Surrogate-model predictions for materials that may not exist.

Zn3PrLaAs4 [Pmna] was studied in ML-r2SCAN+rVV10, where its formation energy from the elements equals -0.93 eV per atom. MnMgSe4 [P21/c] was studied in ML-r2SCAN+rVV10, where its effective mass of electrons equals 0.81 mₑ. a (110)-oriented MgSi2O5 surface [P-1] (from the bulk band edges) was studied in ML-HSE06, where its ionization potential (IP) equals 8.55 eV. Within ML-HSE06, SnMnF4 [P-1] is found to have an estimated band-gap energy of 4.36 eV. Within ML-r2SCAN with HSE06 band edges, a film of NbAl3 on CdTe(001) (remark: this method failed a lab check) is found to have an electron injection barrier of 0.25 eV. Within ML-r2SCAN+U, TaNiLaO6 [Pmma] is found to have an effective mass of electrons of 1.18 mₑ. Within ML-r2SCAN with HSE06 band edges, a film of Mo3P on 4H-SiC(0001) (remark: this method failed a lab check) is found to have an electron injection barrier of 1.09 eV. Within an ML model of a dielectric-dependent hybrid + spin-orbit coupling, the β-Ga0.75Al1.25O3/β-Al1.75In0.25O3 heterojunction grown on β-Ga2O3(010) (remark: this method failed a lab check) is found to have a valence band step from β-In0.25Al1.75O3 to β-Al1.25Ga0.75O3 of 0.19 eV. Within ML-r2SCAN, AgRh2Sc4 [Amm2] is found to have an ωp of 3.06 eV. Within ML-r2SCAN+rVV10 with HSE06 band edges, Cmcm CrB(010) on R-3m B(01-12) (remark: this method failed a lab check) is found to have an electron injection barrier of 1.33 eV. Within ML-r2SCAN, melt-quenched amorphous Si0.46Al0.32Ta0.22O1.121N0.552 (remark: a learned potential made the glass) is found to have a low-frequency dielectric constant of 9.4. Within ML-r2SCAN+rVV10, CaCr3Hg3IrBr12 [P-1] is found to have an effective mass of electrons of 6.1 mₑ. A pair of Ba_Y and Y_Ba antisite defects in FeYBa2S5 [C2/c] (charge: 0) was studied in ML-r2SCAN+rVV10, where its close anti-site pair energy equals 2.24 eV. Within ML-r2SCAN, Tc3Rh on amorphous ZrO2 (remark: a learned potential made the glass) is found to have an unrelaxed interfacial separation energy per unit area of 2.46 J m-2. Within ML-r2SCAN, a (101)-oriented cotunnite strontium fluoride surface (from the bulk band edges) is found to have an ionization potential (IP) of 8.52 eV. monolayer α-In2Se3 (octahedral In down) on Cd(0001) was studied in ML-r2SCAN+rVV10, where its unrelaxed separation energy per unit area equals 0.55 J m-2.